Approximate values from a learned model for materials that may not exist (not simulated directly)

Compound & Space group & Theory & Predicted band gap E_g [eV] \\
\hline
Pt2OsCo4Mn2O12 & Fd-3m, no. 227 & ML-HSE & 1.44 \\